{"formula": "LaZnAsO", "sg": "P4/nmm", "case": "Br_O center", "xc": "ML-HSE06", "remark": "further charges may be stable", "(+/0) level relative to the valence band maximum [eV]": 1.32}
{"formula": "BaAg2ZrS4", "sg": "I222", "xc": "ML-r²SCAN", "K0 [GPa]": 39.8}
{"formula": "amorphous In28As6Te49Sn17", "xc": "ML-r²SCAN with HSE06's shift", "remark": "a learned potential made the glass; this method failed a lab check", "estimated Eg (Tauc) [eV]": 0.51}
{"formula": "AgScS2", "sg": "P3m1", "xc": "ML-r²SCANh", "estimated VBM–CBM gap [eV]": 2.46}
{"formula": "Hf3B4N", "sg": "P63/mmc", "xc": "ML-r²SCAN", "estimated VBM–CBM gap [eV]": 0.00}
{"formula": "Ba2SiO4", "sg": "Pnma", "xc": "ML-r²SCAN", "heat of formation [eV atom⁻¹]": -3.27}
{"formula": "interface between crystalline NbRe and a-HfO2", "xc": "ML-r²SCAN", "remark": "a learned potential made the glass; this method failed a lab check", "effective work function [eV]": 3.98}
{"formula": "ScSi6N9", "sg": "R-3", "case": "(0001)-oriented surface", "xc": "ML-PBEsol", "ionization potential (IP) [eV]": 4.89}